Learned estimates of DFT results for known or invented materials:

Calculations on monolayer SnO on Mg(10-10) with ML-r²SCAN+rVV10 with HSE06 band edges (remark: this method failed a lab check) yield an n-SBH of 1.48 eV.
Calculations on 1L SnSe in contact with Os(0001) with ML-r²SCAN+rVV10 with HSE06 band edges (remark: this method failed a lab check) yield an n-SBH of 0.72 eV.
With ML-r²SCAN+rVV10 with HSE06 band edges, we obtain for 1L PdSe2 in contact with TiN(100) (remark: this method failed a lab check) an n-SBH of 0.66 eV.
With ML-r²SCAN+rVV10 with HSE06 band edges, we obtain for 1L HfS2 in contact with Bi(01-12) (remark: this method failed a lab check) an n-SBH of 0.26 eV.
With ML-r²SCAN+rVV10 with HSE06 band edges, we obtain for monolayer Bi2Te3 on Cd(0001) (remark: this method failed a lab check) an n-SBH of -0.80 eV.
Calculations on 1L GaTe in contact with NiSi2(110) with ML-r²SCAN+rVV10 with HSE06 band edges (remark: this method failed a lab check) yield an n-SBH of 0.86 eV.
With ML-r²SCAN+rVV10 with HSE06 band edges, we obtain for monolayer MoTe2 on CoSi2(111) (remark: this method failed a lab check) an n-SBH of 1.08 eV.
Calculations on monolayer SnSe2 on Ag(110) with ML-r²SCAN+rVV10 with HSE06 band edges (remark: this method failed a lab check) yield an n-SBH of 0.02 eV.
With ML-r²SCAN+rVV10 with HSE06 band edges, we obtain for 1L WSSe (Se side down) in contact with NbSe2 (remark: this method failed a lab check) an n-SBH of 1.97 eV.
With ML-r²SCAN+rVV10 with HSE06 band edges, we obtain for 1L MoSSe (S side down) in contact with TiSe2 (remark: this method failed a lab check) an n-SBH of 1.03 eV.
With ML-r²SCAN+rVV10 with HSE06 band edges, we obtain for 1L ZrSe2 in contact with Ag(110) (remark: this method failed a lab check) an n-SBH of 0.22 eV.
With ML-r²SCAN+rVV10 with HSE06 band edges, we obtain for 1L PdS2 in contact with ZrN(100) (remark: this method failed a lab check) an n-SBH of 0.86 eV.